Properties predicted by machine learning for possibly hypothetical materials

| Compound | Space group | Case | Functional | Remark | Result |
|---|---|---|---|---|---|
| GaNbO4 | C2/m | Mg on Nb's site, in the growth that favours it most | ML-r²SCAN with HSE06 band edges | further charges may be stable | formation energy with Fermi level at valence band top (charge +2) 1.98 eV |
| Yb3Mn6Ga9Si6Ge5 | P-6m2 | - | ML-r²SCAN | - | size of the spin polarisation at Fermi level 1.3 % |
| YPt5Si | P4/mmm | - | ML-GGA-PBEsol | - | density 16.1 g/cm³ |
| BeO4Zn3 | P1 | - | ML-r²SCAN | - | strongest infrared line 619 cm-1 |
| Ag2Al2SSe3 | C2 | fluorine substituting for selenium (F_Se), at the chemical potential limit most favorable to the defect | ML-r²SCAN with HSE06 band edges | further charges may be stable | formation energy with Fermi level at valence band top (charge 0) 2.62 eV |
| Ca2Sb6Au19O12 | I4/m | - | ML-r²SCAN | - | interband ε2 (3 eV) 9.1 |
| B3BeTi2 | Imma | - | ML-r²SCAN | - | interband ε2 (1.5 eV) 19.2 |
| Cd2LaSb | R-3m | - | ML-r²SCAN | - | interband ε2 (1.25 eV) 23.4 |